Surrogate-model predictions

[ML-estimated r²SCAN+rVV10] Li(110) on Pd4Se(110): work of separation = 2.94 J/m²